Estimated by a model fitted to DFT

C on Zr's site next to Ga on Zr's site in monoclinic ZrO2 [P21/c] was studied in surrogate HSE06 hybrid DFT, where its pair binding energy for (C_{Zr}-Ga_{Zr})^{••} from C_{Zr}^{•} + Ga_{Zr}^{•} (energy released on pairing) equals 1.12 eV.
Within ML-estimated HSE06 hybrid DFT, a missing Ti atom paired with Cd at the Sr position in tetragonal strontium titanate is found to have a pair binding energy for (Cd_{Sr}-v_{Ti})′′′′ from Cd_{Sr}^{×} + v_{Ti}′′′′ (energy released on pairing) of 0.08 eV.
Interstitial Cr next to interstitial H in wurtzite BeO [P63mc] was studied in estimated HSE06 hybrid DFT, where its pair binding energy for (Cr_{i}-H_{i})^{••••} from Cr_{i}^{•••} + H_{i}^{•} (energy released on pairing) equals -1.9 eV.
Within ML-HSE06 hybrid DFT, F in an interstitial position paired with Mg at the B position in cubic boron arsenide is found to have a pair binding energy for neutral pair from neutral constituents (energy released on pairing) of 2.05 eV.
F in an interstitial position paired with C at the P position in zinc-blende gallium phosphide [F-43m] was studied in surrogate HSE06 hybrid DFT, where its pair binding energy for (C_{P}-F_{i})′′ from C_{P}′ + F_{i}′ (energy released on pairing) equals -0.3 eV.
Within estimated HSE06 hybrid DFT, F in an interstitial position paired with Ba at the C position in 4H-silicon carbide is found to have a pair binding energy for (Ba_{C}-F_{i})′ from Ba_{C}^{×} + F_{i}′ (energy released on pairing) of 1.57 eV.
Na at the Hf position paired with Lu at the Hf position in baddeleyite-type hafnium oxide was studied in estimated HSE06 hybrid DFT (remark: shallow levels aren't counted), where its (−1/−2) level relative to the valence band maximum equals 1.21 eV.
W on La's site next to interstitial Cr in hexagonal La2O3 [P-3m1] was studied in surrogate HSE06 hybrid DFT, where its pair binding energy for (W_{La}-Cr_{i})^{•••} from W_{La}^{••} + Cr_{i}^{•} (energy released on pairing) equals 0.88 eV.
Within estimated r2SCAN meta-GGA, N migration by the interstitial mechanism in InP [F-43m] (zinc-blende, charge -1) is found to have a migration barrier of 1.43 eV.
Ca on Zn's site next to interstitial F in zinc-blende ZnSe [F-43m] was studied in ML-HSE06 hybrid DFT, where its pair binding energy for (Ca_{Zn}-F_{i})^{×} from Ca_{Zn}^{×} + F_{i}^{×} (energy released on pairing) equals 0.39 eV.
Interstitial H next to interstitial Li in Si2N2O [Cmc21] was studied in ML-estimated HSE06 hybrid DFT, where its pair binding energy for (H_{i}-Li_{i})^{••} from H_{i}^{•} + Li_{i}^{•} (energy released on pairing) equals -0.63 eV.
Within ML-HSE06 hybrid DFT, Cr in an interstitial position paired with Re at the La position in rhombohedral perovskite lanthanum aluminate is found to have a pair binding energy for (Re_{La}-Cr_{i})^{×} from Re_{La}^{×} + Cr_{i}^{×} (energy released on pairing) of 1.97 eV.
Ni in an interstitial position paired with Ge at the Al position in w-aluminum nitride was studied in ML-HSE06 hybrid DFT, where its pair binding energy for Fermi level in the middle of the gap (energy released on pairing) equals 0.21 eV.
Sr at the Ce position paired with N at the O position in cubic ceria was studied in estimated HSE06 hybrid DFT (remark: shallow levels aren't counted), where its (+5/+3) level relative to the valence band maximum equals 0.77 eV.
Co in an interstitial position paired with C in an interstitial position in diamond-cubic germanium was studied in ML-HSE06 hybrid DFT, where its pair binding energy for neutral pair from neutral constituents (energy released on pairing) equals 1.17 eV.
Zr migration by the interstitial mechanism in Cu2O [Pn-3m] (cuprite, charge +2) was studied in ML-estimated r2SCAN meta-GGA, where its migration barrier equals 0.98 eV.